According to ML-r2SCAN, Ni3Cu2Fe6Cr (#160) has a modulus of rigidity (G) of 73 GPa.
At the ML-r2SCAN+rVV10 level, the Ir(110)/single-layer ZrS2 contact shows an unrelaxed work of separation W_sep of 2.4 J/m2.
According to ML-r2SCAN with HSE06 band edges, P on Si's site in Si2(CN2)N2 (Aea2) (remark: further charges may be stable) has a (-1/0) CTL above the VBM of 3.9 eV.
According to ML-DD-RSH-CAM, the point defect Mg_Al in AlSr2BaO4F (#140) (remark: further charges may be stable) has a (-1/0) CTL above the VBM of 2.2 eV.
According to ML-HSE06 + SOC, In0.0625Ga0.9375N/Al0.75Ga0.25N on AlN(0001) (remark: this method failed a lab check) has a valence band offset of the first layer with respect to the second layer of 0.8 eV.
At the ML-r2SCAN on a learned potential's paths level, Ge_i migration in SnCs2Ge (#120) (path: the easiest) shows a migration energy ΔEm of 0.4 eV.
At the ML-r2SCAN+rVV10 level, Cr3RhTe8 (R-3m) shows a predicted VBM–CBM gap of 0.0 eV.
According to ML-r2SCAN with hybrid band edges, the a-La0.8Sc0.2O1.5–single-layer WS2 interface (remark: a learned potential made the glass; this method failed a lab check) has an electron barrier height of 3.4 eV.
According to ML-r2SCAN, Sc3Ag2Zn3 (P-62m) has a predicted VBM–CBM gap of 0.0 eV.
At the ML-r2SCAN level, a-ZrO2 with a CoNb metal gate (remark: a learned potential made the glass) shows an unrelaxed work of separation of 3.1 J/m2.
At the ML-r2SCAN level, Au12Cu3V (#123) shows a predicted VBM–CBM gap of 0.0 eV.
According to ML-r2SCAN, RhNbSi (#62) has an intrinsic resistivity at 300 K of 49 μΩ·cm.
At the ML-r2SCAN level, the point defect V_In^0 in Ga5In (#123) (In-rich) shows a ΔEf of 0.1 eV.
According to ML-r2SCAN, Mg4Ir2ZnGe (P-6m2) has a modulus of rigidity (G) of 47 GPa.
According to ML-r2SCAN+rVV10, a (1 0 2)-oriented surface of Zn2HgBeSe4 (#121) has a surface energy σ of 0.5 J/m2.
According to ML-RPBE, a (10-11)-oriented surface of Pd4Co3B3 (#186) has an energy of adsorption of CO (GGA-RPBE) of -1.4 eV.